Learned estimates of DFT results for possibly hypothetical materials (not simulated directly).

[ML-r2SCAN shifted to the HSE06 gap] InNa4AsO6 (C2): νd = 35.5
[ML-DFT (r2SCAN)] Ag20Ge4Pd21Au3 (Immm): imaginary part of the interband dielectric function at 3 eV = 8.9
[ML-DFT (r2SCAN)] PdCr4Mg10Ba (Immm): plasmonic figure of merit −ε′/ε″ at 633 nm = 0.41
[ML-hybrid DFT (HSE06)] NbNi2Tl3O6 (C2/m): estimated smallest valence-to-conduction band separation at the same k-point = 1.89 eV
[ML-r2SCAN with HSE06 band edges] Al2Ga2As2O9 (Pbam), carbon at the arsenic position (remark: further charges may be stable): donor ionization energy (+/0) = 3.69 eV
[ML-r2SCAN+rVV10] In3CdSr2 (P3m1): modulus of elasticity in tension = 69 GPa
[ML-DFT (r2SCAN)] Ta2FeO4 (R-3m): ΘCW = -52 K
[ML-r2SCAN+rVV10] NdOCl(001)/KPrS2(10-14): shortest distance across the interface = 3.00 Å